The following values are all machine-learning estimates of the named functional's results, rather than calculations or measurements. Some random noise has been added.

ML-predicted r2SCAN interfacial segregation energy for S at a site normally held by Si at the interface of Si(001) with an overlayer of amorphous In0.9P0.1O1.6 (remark: an idealized interface; a learned potential made the glass): -1.6 eV.
We report the ML-predicted HSE06 pair binding energy for the Sn_Si substitutional defect in the first coordination shell of one Cd atom in place of a host Ge atom in SiGe, ordered as zinc blende (the real alloy is random) (remark: all defects neutral) as 0.12 eV.
Within the ML-predicted r2SCAN approximation, the minimum segregation energy (interface minus semiconductor interior, at the most favourable site) for Se occupying one Ge site at the interface between Pb and Ge(001) (remark: an idealized interface) takes the value -2.58 eV.
ML-predicted HSE06 interstitial-to-cluster binding energy for the complex formed when a single Cu interstitial joins a vacancy with three Ga on neighbouring lattice sites in Si (remark: all defects neutral): 2.6 eV.
ML-predicted r2SCAN | the Be-on-Ge substitution located at the Ge(001)/Ni3Ge boundary (remark: an idealized interface) | segregation energy per dopant atom | about -1.5 eV
For a single As atom replacing Te paired with interstitial Ni at nearest-neighbour distance in CdTe, the binding energy (energy released when two neutral defects form a neutral pair) at the ML-predicted HSE06 level of theory is 1.5 eV.
The relaxed work of separation for β-NaFeO2-type MgSiN2(100) covered first with 3.1 atoms/nm² of C and then with Ba(110) (remark: not checked against measurements), according to ML-predicted r2SCAN, is 1.4 J/m².
The ML-predicted HSE06 data give the incremental interstitial binding energy for interstitial Mn added to the dopant-decorated vacancy C4V in germanium (remark: all defects neutral) as 3.2 eV.
Modelling an interface holding S at 0.62 monolayer coverage between Nb(110) and CrB-type NbB(111) (remark: not checked against measurements) with ML-predicted r2SCAN, one finds that the work of adhesion (energy per area to part the interface into relaxed surfaces, leaving the impurity where the energy is lower) is 1.47 J/m2.
For the O_i defect with interstitial Al as its nearest neighbour in Si3N4 (P63/m), the defect binding energy (pair and separate parts all uncharged, positive means bound) expected from ML-predicted HSE06 is 5.61 eV.
The value we adopt for the ML-predicted HSE06 complex binding energy (sum of the two neutral formation energies minus that of the neutral pair) of the Na_i defect with a single Be atom replacing Ge as its nearest neighbour in SiGe is 1.37 eV.
Property: work of separation after relaxation; system: the interface between Ag(111) and baddeleyite-type ZrO2(-111) containing Al impurities at 1.2e15 cm⁻² (remark: not checked against measurements); ML-predicted r2SCAN value: about 0.5 J/m².
The ML-predicted r2SCAN value of the work of separation after relaxation for a film of Cu(001) on Al2O3(11-20) (corundum structure) with S at a dose of 9.8e14 cm^-2 at the interface (remark: not checked against measurements) is 0.4 J/m2.
Evaluating the pair binding energy (neutral charge states, negative if unbound) for the 1NN complex of an adsorbed Ru atom with a single Na atom replacing Mo in monolayer MoSe2 with ML-predicted HSE06 gives 2.79 eV.
